Task: estimate the ML-r2SCAN meta-GGA result for La/Tc site exchange in TcLaO5 [Cc, No. 9] (charge: 0).
Answer: energy to exchange two nearby atoms 4.68 eV

Q: What does ML-r²SCAN+rVV10 with HSE06 band edges give for the ZrRh3(100)/tetragonal barium titanate (100) interface (remark: this method failed a lab check)?
A: The electron barrier is 0.25 eV.

Task: estimate the ML model of a dielectric-dependent hybrid + SOC result for the β-Al0.25In0.5Ga1.25O3–β-AlGaO3 heterointerface (substrate: β-Ga2O3(001)) (remark: this method failed a lab check).
Answer: electron barrier from the first layer into the second 1.09 eV

Task: estimate the ML-r2SCAN meta-GGA result for Sc2GeN [R-3m, No. 166].
Answer: predicted band gap 0.00 eV

Task: estimate the ML-RPBE result for the (001) Mg4Ti3La surface [Fmmm, No. 69].
Answer: adsorption energy of S by RPBE -2.76 eV

Task: estimate the ML-r²SCAN+rVV10 with HSE06 band edges result for Bi2Te2Se(0001) on top of silicon diselenide (010).
Answer: valence offset (film less substrate) 0.98 eV

Q: What does ML-r2SCAN meta-GGA give for SnNi10Cu5 [P3, No. 143]?
A: The bulk modulus is 188 GPa.

Q: What does ML-r²SCAN with HSE06 band edges give for S on N's site in ScN [Fm-3m] (in the growth that favours it most) (remark: further charges may be stable)?
A: The formation energy with Fermi level in mid gap is 0.55 eV.